Estimates for ideal, clean interfaces

| Compound | Theory | Remark | Work of separation (WoS) [J/m2] |
|---|---|---|---|
| hexagonal Pt2B(0001)/tetragonal Cu2CdGeTe4(001) | ML-predicted r2SCAN+rVV10 | this method failed a lab check: work of separation | 1.72 |